ML-r²SCAN with HSE06 band edges predicts that a C-for-S substitution (CS) in stannite silver zinc tin sulfide (in the growth limit that most favours this defect) (remark: further charges may be stable) has a formation energy with Fermi level in mid gap of 4.51 eV.
ML-r²SCAN+rVV10 predicts that amorphous Al39Sb31Zn30 oxide (remark: a learned potential made the glass) has a density of 4.97 g/cm³.
an ML model of a dielectric-dependent hybrid + SOC gives the K$_{0.5}$Ag$_{0.5}$SbO$_3$/Ba$_{0.5}$Pb$_{0.5}$SnO$_3$ heterojunction, coherently strained to (001)-oriented KTa$_{0.25}$Nb$_{0.75}$O$_3$ (remark: this method failed a lab check) an electron barrier from the first layer into the second of 1.84 eV.
ML-r2SCAN predicts that HfTi$_2$Cu$_2$Pd$_2$As$_4$ (#6) has a formation energy of -0.66 eV/atom.
ML-RPBE gives Ba$_3$Pt$_2$Bi$_3$ (011) (#63) an adsorption energy of N by RPBE of 1.08 eV.
ML-HSE06 predicts that RbNaAl$_2$Si$_3$O$_{10}$ (#43) has an electronic permittivity of 2.25.
ML-r2SCAN gives a-SiO$_2$/(Mo,Ge)O$_x$/a-HfO$_2$ (Mo:Ge = 75:25 in the interlayer) (remark: a learned potential made the glass; this method failed a lab check; the HfO2 is largely crystalline) a threshold shift of -0.200 V.
ML-HSE06 gives Li$_4$Y$_3$ScTe$_8$ (12$\bar{3}$2) (#166) (from the bulk band edges) an ionization potential of 5.09 eV.
ML-r2SCAN predicts that CaMnOS (P63mc) has an electron effective mass of 1.76 m_e.
ML-r²SCAN+rVV10 gives glassy Se-Ga-Te-B (11 at.% Ga, 6 at.% Te and 3 at.% B, balance Se) (remark: a learned potential made the glass) a density of 4.40 g/cm³.
ML-HSE06 gives a Li-for-Be substitution (LiBe) in ZnBe$_3$Te$_4$ (#215) (remark: further charges may be stable) a transition level above valence band (0/-1) of 0.07 eV.
ML-r2SCAN predicts that BaY$_7$Pd$_{16}$ (#153) has a resistivity at 300 K of 24.4 μΩ cm.
ML-r2SCAN predicts that Ac$_2$B$_{14}$RuW$_{21}$ (#12) has a resistivity at 300 K of 63 μΩ cm.
ML-r²SCAN on a learned potential's paths gives Ba$_{i}$ diffusion in BaSi$_2$S$_5$ (#167) (ion charge: 1, path: the easiest) a migration barrier of 0.98 eV.
ML-r2SCAN gives a-HfSiO$_4$ with a NiSi overlayer (remark: a learned potential made the glass) a unrelaxed work of separation of 0.74 J/m².
ML-r²SCAN+U predicts that the (100) surface of W2SO6 (P42/mnm) has an ionization potential of 6.40 eV.